Y₂WC₂Se₂ (001) surface in No. 139
functional: ML-r2SCAN
specific surface energy: 0.13 J m⁻²

As₆₉N₄ (101̄1) surface in No. 146
functional: ML-r²SCAN+rVV10
specific surface energy: 0.45 J m⁻²

ZrTaAs (021) surface in No. 63
functional: ML-r2SCAN
specific surface energy: 1.97 J m⁻²

CaZnF₄ (110) surface in No. 36
functional: ML-r²SCAN+D3
specific surface energy: 0.58 J m⁻²

TbFe₈Al₄ (100) surface in No. 139
functional: ML-r2SCAN
specific surface energy: 1.88 J m⁻²

CsGdZnO₃ (130) surface in No. 63
functional: ML-r2SCAN
specific surface energy: 0.58 J m⁻²

Ta₄Zn (001) surface in No. 11
functional: ML-r2SCAN
specific surface energy: 1.23 J m⁻²

Rb₂AgSb (010) surface in No. 63
functional: ML-r²SCAN+rVV10
specific surface energy: 0.30 J m⁻²

Mn₅Ge₂ (310) surface in No. 15
functional: ML-r2SCAN
specific surface energy: 1.23 J m⁻²

Hf2In2C in P63/mmc, (20-21) surface
functional: ML-r2SCAN
specific surface energy: 1.51 J m⁻²

W₄GeP₃ (101̄) surface in No. 6
functional: ML-r2SCAN
specific surface energy: 1.76 J m⁻²

Ba₂TiO₃(TeO₃) in No. 146, (21̄1̄3)-oriented surface
functional: ML-r2SCAN
specific surface energy: 0.47 J m⁻²

Sr₆CaLaRh₂ (101̄) surface in No. 46
functional: ML-r2SCAN
specific surface energy: 0.43 J m⁻²

Cu₄Np₉O₁₆ (100) surface in No. 42
functional: ML-r2SCAN
specific surface energy: 0.98 J m⁻²

FePtAl₅ (103) surface in No. 123
functional: ML-r2SCAN
specific surface energy: 1.45 J m⁻²

Rb₇NaSn₈O₁₂ (011̄2) surface in No. 146
functional: ML-r2SCAN
specific surface energy: 0.45 J m⁻²

CaBi₂ZrS₆ (0001) surface in No. 166
functional: ML-r2SCAN
specific surface energy: 0.07 J m⁻²

ErPt6Ga in P4/mmm, (001) surface
functional: ML-r2SCAN
specific surface energy: 1.76 J m⁻²

VMn₂Co₃Ni₃ (311) surface in No. 51
functional: ML-r2SCAN
specific surface energy: 2.39 J m⁻²

SmHf₃N₅ (130) surface in No. 63
functional: ML-PBEsol
specific surface energy: 1.61 J m⁻²

RbTl₂LaSeS₂ (102̄) surface in No. 11
functional: ML-r²SCAN+rVV10
specific surface energy: 0.29 J m⁻²

BaPtSi₃ (112̄0) surface in No. 156
functional: ML-r2SCAN
specific surface energy: 0.79 J m⁻²

Nb5Sn4As4 in I4/m, (100) surface
functional: ML-r2SCAN
specific surface energy: 1.03 J m⁻²

KCuSe₂ (111) surface in No. 127
functional: ML-r2SCAN
specific surface energy: 0.25 J m⁻²